Surrogate-model predictions for materials that may not exist (not calculations):

Calculations on Ta2AlC/β-Ga2O3(-201) with ML-r²SCAN yield a specific interfacial energy of -2.04 J/m².

With ML-r²SCAN, we obtain for MgAlSn (space group I4/mmm) a plasma frequency of 6.98 eV.

With ML-r²SCAN, we obtain for amorphous Ge26.9La10O51.8N11.4 (remark: a learned potential made the glass) an estimated energy gap including band tails of 3.07 eV.

With ML-HSE, we obtain for Na3CoO2 (space group P42/mnm) an estimated band gap of 2.78 eV.

Calculations on Al2ScF6 (space group P-3m1) with ML-r2SCAN+U yield a hole effective mass mh* of 1.53 m₀.

With ML-r²SCAN, we obtain for amorphous indium-carbon-nitrogen (71 at.% In, 17 at.% C and 12 at.% N, 2.847 g/cm3) (remark: a learned potential made the glass) a static relative permittivity εr of 22.4.

With ML-r2SCAN+rVV10 with HSE06 band edges, we obtain for a F_S center in InSb2S4Cl (space group C2/m) (at the allowed chemical potentials that minimize its formation energy) (remark: further charges may be stable) a formation energy (EF = Eg/2) of 0.20 eV.

Calculations on CuAu(101)/LiYF4(112) (scheelite type) with ML-r2SCAN+rVV10 with HSE06 band edges yield an n-SBH of 4.49 eV.

With ML-HSE, we obtain for a Ga_Ge center in MgZnGe2As4 (space group I-4) (remark: further charges may be stable) a transition level ε(0/−) measured from the VBM of 0.00 eV.

With an ML model of a dielectric-dependent hybrid + SOC, we obtain for the junction between β-Al1.5Ga0.5O3 and β-Al0.25In0.25Ga1.5O3, strained to β-Ga2O3 (001) (remark: this method failed a lab check) a conduction band offset (β-Al0.25In0.25Ga1.5O3 relative to β-Al1.5Ga0.5O3) of -1.26 eV.

With ML-HSE06 + SOC, we obtain for GaAs0.1875Sb0.8125/InAs0.125P0.875 on GaSb(001) (remark: this method failed a lab check) a conduction band offset (InAs0.125P0.875 relative to GaAs0.1875Sb0.8125) of -0.23 eV.

With ML-r2SCAN+rVV10, we obtain for CaZn2Se3 (space group Imm2) a hole effective mass mh* of 0.99 m₀.